Estimates for ideal, clean interfaces

Compound, Method, Remark, Work per unit area to separate the interface into two free surfaces [J/m^2]
Fd-3m MgCu2(110) on Pbam Pb3O4(100), surrogate r2SCAN+rVV10, this method failed a lab check: work of separation, 2.38